Values estimated by a neural network for materials that may not exist (not first-principles results).

I2Mg2O4Sr [No. 109]; ML-r²SCAN+rVV10 (remark: without LO-TO splitting); maximum zone-center phonon frequency (no LO-TO splitting) 684 cm-1
C3H3KO3 [P21/c], neutral C vacancy, C-rich; ML-DFT-r2SCAN; defect formation enthalpy ΔH_f 0.91 eV
C28H28Br2Bi2N4O10 [No. 2], (011) face, from the bulk band edges; ML-r²SCAN+rVV10; valence band maximum below the vacuum level 6.15 eV
1L-GeSe contacted by PdBi2; ML-r²SCAN+rVV10 with HSE06 band edges (remark: this method failed a lab check); Schottky barrier height for electrons 0.73 eV
Hg3NpSe2Cl6 [C2/m]; ML-r²SCAN+rVV10; electron band mass 11.4 m_0
hexagonal NbB2(10-11)/tetragonal MgF2(101) interface; ML-r²SCAN+rVV10 (remark: this method failed a lab check); work of separation per unit area 0.67 J m⁻²
BaWO4 (barium tungstate) [No. 14], oxygen vacancy defect; ML-DD-RSH-CAM (remark: further charges may be stable); E(0/1+) - E_VBM 4.94 eV
glassy aluminum-boron-phosphorus (47 at.% Al, 24 at.% B and 29 at.% P); ML-r²SCAN with HSE06's shift (remark: a learned potential made the glass; this method failed a lab check); estimated band gap energy by the Tauc method 2.05 eV